Surrogate-model predictions

Task: estimate the ML-predicted r²SCAN+rVV10 result for α-Co$_{2}$Si(101) deposited on body-centered cubic Na(110).
Answer: work of separation 1.58 J/m²

Q: What does ML-predicted r²SCAN+rVV10 give for cubic MgAg(100) deposited on orthorhombic Ni$_{2}$Si(100)?
A: The work of separation is 3.01 J/m².

Task: estimate the ML-predicted r²SCAN+rVV10 result for cubic LaTe(100) deposited on CaCu5-type ThIr$_{5}$(0001).
Answer: work of separation 3.19 J/m²

Q: What does ML-predicted r²SCAN+rVV10 give for face-centered cubic Ni(100) deposited on TiAl3-type NbGa$_{3}$(001)?
A: The work of separation is 4.24 J/m².

Task: estimate the ML-predicted r²SCAN+rVV10 result for cubic TiIr$_{3}$(100) deposited on cubic SrO(100) (remark: this method failed a lab check: work of separation).
Answer: work of separation 1.07 J/m²

Q: What does ML-predicted r²SCAN+rVV10 give for Pm-3m LaCd(100) on Pnma TiB(210)?
A: The work of separation is 2.57 J/m².

Task: estimate the ML-predicted r²SCAN+rVV10 result for I41/a ZrGeO4(112) on P-6m2 InSe(0001).
Answer: work of separation 0.3 J/m²

Task: estimate the ML-predicted r²SCAN+rVV10 result for Pmmn Cu3Al(100) on P63/mmc MnSb(10-11).
Answer: work of separation 2.11 J/m²

Q: What does ML-predicted r²SCAN+rVV10 give for Pm-3m SmRh(111) on Pm-3m CsAu(110) (remark: this method failed a lab check: work of separation)?
A: The work of separation is 1.23 J/m².

Q: What does ML-predicted r²SCAN+rVV10 give for a cubic Co₂MnSi(110)/rhombohedral RbLaS₂(10-11) stack (remark: this method failed a lab check: work of separation)?
A: The work of separation is 0.85 J/m².

Task: estimate the ML-predicted r²SCAN+rVV10 result for I4/mmm SrGa4(103) on P-3m1 La2O3(0001) (remark: this method failed a lab check: work of separation).
Answer: work of separation 0.87 J/m²

Q: What does ML-predicted r²SCAN+rVV10 give for body-centered cubic Li(100) deposited on α-Ta(110)?
A: The work of separation is 1.97 J/m².

Q: What does ML-predicted r²SCAN+rVV10 give for I4/mmm VNi3(112) on Pnnm PtO2(100) (remark: this method failed a lab check: work of separation)?
A: The work of separation is 4.17 J/m².

Q: What does ML-predicted r²SCAN+rVV10 give for tetragonal AlInP$_{2}$(100) [zincblende (110)] deposited on rhombohedral Y$_{6}$WO$_{12}$(11$\bar{2}$0)?
A: The work of separation is 1.24 J/m².

Q: What does ML-predicted r²SCAN+rVV10 give for cubic LaH$_{2}$(111) deposited on trigonal AgScSe$_{2}$(10$\bar{1}$0) (remark: this method failed a lab check: work of separation)?
A: The work of separation is 1.67 J/m².

Q: What does ML-predicted r²SCAN+rVV10 give for rhombohedral Bi$_{4}$Se$_{3}$(0001) deposited on orthorhombic Al$_{2}$TiO$_{5}$(010) (remark: this method failed a lab check: work of separation)?
A: The work of separation is 0.43 J/m².

Q: What does ML-predicted r²SCAN+rVV10 give for D88 Ti$_{5}$Si$_{3}$(0001) deposited on trigonal NiTe$_{2}$(0001)?
A: The work of separation is 2.36 J/m².

Q: What does ML-predicted r²SCAN+rVV10 give for cubic PrB$_{6}$(111) deposited on cubic LaS(100)?
A: The work of separation is 1.21 J/m².

Q: What does ML-predicted r²SCAN+rVV10 give for Fm-3m Pd(100) on Fm-3m K2PdCl6(100) (remark: this method failed a lab check: work of separation)?
A: The work of separation is 0.59 J/m².

Q: What does ML-predicted r²SCAN+rVV10 give for hexagonal WN(0001) deposited on hexagonal Ru$_{7}$B$_{3}$(0001)?
A: The work of separation is 6.84 J/m².

Task: estimate the ML-predicted r²SCAN+rVV10 result for orthorhombic NiGe(101) deposited on hexagonal YSi$_{2}$(10$\bar{1}$0).
Answer: work of separation 2.41 J/m²

Q: What does ML-predicted r²SCAN+rVV10 give for tetragonal TiAl$_{3}$(101) deposited on hexagonal GaS(0001) (remark: this method failed a lab check: work of separation)?
A: The work of separation is 0.6 J/m².

Task: estimate the ML-predicted r²SCAN+rVV10 result for cubic RbBr(100) deposited on half-Heusler YPtSb(110).
Answer: work of separation 0.46 J/m²

Q: What does ML-predicted r²SCAN+rVV10 give for P42/m La2Pd2O5(100) on P21/m PbTi3O7(001)?
A: The work of separation is 1.59 J/m².